monoclinic indium thorium bromide In₂ThBr₆ (C2/c, No. 15) by ML-r²SCAN+rVV10 => E_form -1.43 eV per atom
monoclinic CsSrGdAlAsO₃ (C2/m, No. 12) by ML-r²SCANh => E_form -2.58 eV per atom
Ca2TmAsO6 (R-3) by ML-DFT-HSE06 => E_form -2.70 eV per atom
rhombohedral Y₂SiTe (R3̄m, No. 166) by ML-DFT-r2SCAN => E_form -1.30 eV per atom